{"compound": "amorphous Ge48Te39Se13", "method": "ML-r2SCAN with HSE06's shift", "remark": "a learned potential made the glass; this method failed a lab check", "predicted Tauc gap [eV]": 0.42}
{"compound": "amorphous 73.2Ga₂O₃-21.4TiO₂-5.4Al₂O₃ (mol%)", "method": "ML-r2SCAN with HSE06's shift", "remark": "a learned potential made the glass; this method failed a lab check", "predicted Tauc gap [eV]": 3.98}
{"compound": "amorphous Si54B38P8 oxide", "method": "ML-r2SCAN with HSE06's shift", "remark": "a learned potential made the glass; this method failed a lab check", "predicted Tauc gap [eV]": 8.09}
{"compound": "amorphous Si65Zr23Ba12 oxynitride with 36% N", "method": "ML-r2SCAN with HSE06's shift", "remark": "a learned potential made the glass; this method failed a lab check", "predicted Tauc gap [eV]": 3.94}
{"compound": "a-As₄₇Sb₂₄Te₂₂Se₇", "method": "ML-r2SCAN with HSE06's shift", "remark": "a learned potential made the glass; this method failed a lab check", "predicted Tauc gap [eV]": 0.55}
{"compound": "amorphous La44Hf25Sc16Zr15 oxide", "method": "ML-r2SCAN with HSE06's shift", "remark": "a learned potential made the glass; this method failed a lab check", "predicted Tauc gap [eV]": 5.31}
{"compound": "amorphous Zr62Sr26Ta12 oxide", "method": "ML-r2SCAN with HSE06's shift", "remark": "a learned potential made the glass; this method failed a lab check", "predicted Tauc gap [eV]": 5.17}
{"compound": "amorphous Al64Zr29Hf7 oxide", "method": "ML-r2SCAN with HSE06's shift", "remark": "a learned potential made the glass; this method failed a lab check", "predicted Tauc gap [eV]": 5.50}
{"compound": "amorphous hafnium aluminum oxynitride (Al/(Hf+Al) = 0.24, N/(N+O) = 0.48)", "method": "ML-r2SCAN with HSE06's shift", "remark": "a learned potential made the glass; this method failed a lab check", "predicted Tauc gap [eV]": 3.42}
{"compound": "amorphous Zn50Ge30W14In6 oxide", "method": "ML-r2SCAN with HSE06's shift", "remark": "a learned potential made the glass; this method failed a lab check", "predicted Tauc gap [eV]": 3.83}
{"compound": "amorphous 56Al₂O₃-44B₂O₃ (mol%)", "method": "ML-r2SCAN with HSE06's shift", "remark": "a learned potential made the glass; this method failed a lab check", "predicted Tauc gap [eV]": 6.55}
{"compound": "a-As₃₂Ge₁₂Te₅₆", "method": "ML-r2SCAN with HSE06's shift", "remark": "a learned potential made the glass; this method failed a lab check", "predicted Tauc gap [eV]": 0.70}
{"compound": "a-Hf₀.₆₈Si₀.₂Zr₀.₁₂O₁.₄₀₅N₀.₃₉₆", "method": "ML-r2SCAN with HSE06's shift", "remark": "a learned potential made the glass; this method failed a lab check", "predicted Tauc gap [eV]": 4.01}
{"compound": "amorphous Ge68Ga18Si14 oxide", "method": "ML-r2SCAN with HSE06's shift", "remark": "a learned potential made the glass; this method failed a lab check", "predicted Tauc gap [eV]": 4.58}
{"compound": "a-Si₀.₆₉Ba₀.₁₈Ca₀.₁₃O₀.₆₇₆N₀.₆₇₆", "method": "ML-r2SCAN with HSE06's shift", "remark": "a learned potential made the glass; this method failed a lab check", "predicted Tauc gap [eV]": 4.63}
{"compound": "amorphous 82.4SiO₂-17.6In₂O₃ (mol%)", "method": "ML-r2SCAN with HSE06's shift", "remark": "a learned potential made the glass; this method failed a lab check", "predicted Tauc gap [eV]": 4.25}